Within ML-r2SCAN meta-GGA, YZn₄SiRu₄W [P3] (remark: probably metallic, and in good metals electrons carry most of the heat) is found to have a minimum lattice thermal conductivity κ_min of 0.9 W/mK. IrAl₂N [Cmcm] was studied in ML-r2SCAN meta-GGA (remark: probably metallic, and in good metals electrons carry most of the heat), where its minimum lattice thermal conductivity κ_min equals 1.4 W/mK. Within ML-r2SCAN meta-GGA, Mn2InBi3Se8 [R-3m] is found to have a minimum lattice thermal conductivity κ_min of 0.42 W/mK. Within ML-r2SCAN meta-GGA, Mg5Ga2Ge2Mo3Rh8 [P1] (remark: probably metallic, and in good metals electrons carry most of the heat) is found to have a minimum lattice thermal conductivity κ_min of 1.1 W/mK. stannite-type copper magnesium tin sulfide was studied in ML-r2SCAN meta-GGA, where its minimum lattice thermal conductivity κ_min equals 0.76 W/mK. Ti3Zn2Al2 [Cmmm] was studied in ML-r2SCAN meta-GGA (remark: probably metallic, and in good metals electrons carry most of the heat), where its minimum lattice thermal conductivity κ_min equals 1.3 W/mK. Sc₂Sn₃SbSe₆ [P-1] was studied in ML-r2SCAN meta-GGA (remark: probably metallic, and in good metals electrons carry most of the heat), where its minimum lattice thermal conductivity κ_min equals 0.45 W/mK. HfTa₂Al₂Ga₅Rh₂ [P-6m2] was studied in ML-r2SCAN meta-GGA (remark: probably metallic, and in good metals electrons carry most of the heat), where its minimum lattice thermal conductivity κ_min equals 0.9 W/mK. Mn₂V₃O₈ [P31c] was studied in ML-r²SCAN+U, where its minimum lattice thermal conductivity κ_min equals 1.5 W/mK. Co₃Fe₂Si₃ [P-1] was studied in ML-r2SCAN meta-GGA (remark: probably metallic, and in good metals electrons carry most of the heat), where its minimum lattice thermal conductivity κ_min equals 1.7 W/mK. Within ML-r²SCAN+U, Ca₃GeNb₂O₉ [P2₁/c] is found to have a minimum lattice thermal conductivity κ_min of 1.5 W/mK. Within ML-r²SCAN+rVV10, Sr₆Te₃Se₂S [C2/m] is found to have a minimum lattice thermal conductivity κ_min of 0.49 W/mK. Zn₉In₄ [I4/m] was studied in ML-r2SCAN meta-GGA (remark: probably metallic, and in good metals electrons carry most of the heat), where its minimum lattice thermal conductivity κ_min equals 0.51 W/mK. Within ML-r2SCAN meta-GGA, LaMg₂Hg₂ [I4/mmm] (remark: probably metallic, and in good metals electrons carry most of the heat) is found to have a minimum lattice thermal conductivity κ_min of 0.43 W/mK. SrCa₂Te₃ [P-3m1] was studied in ML-r²SCAN+rVV10, where its minimum lattice thermal conductivity κ_min equals 0.47 W/mK. Within ML-r2SCAN meta-GGA, Gd₄Ga₈IrRu₅Pt₆ [I4/m] (remark: probably metallic, and in good metals electrons carry most of the heat) is found to have a minimum lattice thermal conductivity κ_min of 0.77 W/mK. Rh₂Al [Cm] was studied in ML-r2SCAN meta-GGA (remark: probably metallic, and in good metals electrons carry most of the heat), where its minimum lattice thermal conductivity κ_min equals 1.2 W/mK. HfTi3Nb2 [C2/m] was studied in ML-r2SCAN meta-GGA (remark: probably metallic, and in good metals electrons carry most of the heat), where its minimum lattice thermal conductivity κ_min equals 0.68 W/mK. Fe₂CoNi₉ [P3₂] was studied in ML-r2SCAN meta-GGA (remark: probably metallic, and in good metals electrons carry most of the heat), where its minimum lattice thermal conductivity κ_min equals 1.5 W/mK. Sr₅ZnIn₅Bi₁₂Ir₄ [Pmmm] was studied in ML-r²SCAN+rVV10 (remark: probably metallic, and in good metals electrons carry most of the heat), where its minimum lattice thermal conductivity κ_min equals 0.37 W/mK. Sr₅ZnN₄ [Pmmn] was studied in ML-r2SCAN meta-GGA, where its minimum lattice thermal conductivity κ_min equals 0.70 W/mK. La2Co3Si [R-3m] was studied in ML-r2SCAN meta-GGA (remark: probably metallic, and in good metals electrons carry most of the heat), where its minimum lattice thermal conductivity κ_min equals 0.69 W/mK. Within ML-r2SCAN meta-GGA, PaRu₂Al [Fm-3m] (remark: probably metallic, and in good metals electrons carry most of the heat) is found to have a minimum lattice thermal conductivity κ_min of 0.77 W/mK. Within ML-r2SCAN meta-GGA, Ir₄Zn₃Ge [I4/mmm] (remark: probably metallic, and in good metals electrons carry most of the heat) is found to have a minimum lattice thermal conductivity κ_min of 1.0 W/mK.